Estimates, from a fitted model

For each compound: ML-estimated α_L [10⁻⁶/K]; ML-estimated modulus of compression [GPa]; ML-estimated thermal conductivity k [W/(m K)]
Ni57Fe27Rh16 (space group Pm-3m) = 11 191 66
FeSbPt = 10 130 10.7
NdHO2 = 12 94 3.06
Sr7Al13 = 17 49.8 23.2
Ni0.06Co0.94Al2O4 = 8 216 8.1
Ta2Co4WO12 = 9 169 2.39
zinc chromate (ZnCrO4) = 10 77 3.52
Mg2TlF5 = 17 57 2.17
InCo2 = 15 142 16.5
Sr3NbVO7 (space group I4mm) = 11 132 1.95
Al0.4Sc0.6N = 7.7 200 9.0
Rb4SrBr6 = 38 14.6 0.85
cubic Mo0.59V0.41 (space group Im-3m) = 7.2 226 103
AlCr2O8Tl = 11 44.8 3.70
Zr6Al3Te2H6C13 = 12 51 7.6
Dy6Fe0.5Os0.5Sb2 (space group P-62m) = 12 66 1.14
In6As = 21 40.5 18.5
SrNaBi = 21 30.8 1.49
Zr1.75Hf0.25CSe = 9 162 19.9
CuGe2Sb3 = 9 60 4.94
LiTiNbO5 = 11 111 2.70
V0.9Mo0.1 = 9 175 22.6
Nd3Nb5P2O22 = 7.2 118 1.61
Mo0.97W0.03 = 5.2 268 149